Estimates, from a fitted model

# ML-estimated phonon thermal conductivity [W/(m K)]; ML-estimated room-temperature thermal conductivity [W/(m K)]; ML-estimated volume modulus [GPa]; ML-estimated volume per atom [Å³]; ML-estimated Young's modulus [GPa]
LaSb1.25Mn0.75 2.10 1.57 57 27.0 74
Pd2.24Si0.06Pb1.32Ag0.38 0.69 19.3 104 18.25 78
Cd3As1.7P0.3 0.83 1.54 58 24.8 56
Ge0.53Pb0.47Mg4Te7 0.87 0.91 30.4 31.3 35
NdAlBi2 2.81 9.5 59 29.1 65
ordered Te0.5S0.5Bi [C2/m, No. 12] 0.478 0.60 42.1 30.1 44
Cd5Sb6Ga2 1.24 1.89 47.3 28.9 56
AgBi6Ru 0.66 3.92 52 27.9 43
RbAg2SbSe4 0.290 0.397 24.6 29.2 26
TlSiTe3 0.58 0.467 22.9 32.3 27
La2TeI 3.34 16.0 49.3 32.9 52
Ca0.047Yb0.893Fe4Sb12.07 1.22 1.51 90 22.2 130